Machine-learning estimates, not calculations

Compound	Case	Method	Remark	Result
monoclinic HfO2	nearest-neighbor pair of Re substituting for Hf and F substituting for O	ML-HSE06	shallow levels aren't counted	0/-1 level below the conduction band minimum 0.99 eV
4H-SiC	complex of substitutional Ag on the Si sublattice and Al substituting for C	ML-estimated HSE06	shallow levels aren't counted	-2/-3 level relative to the VBM 2.77 eV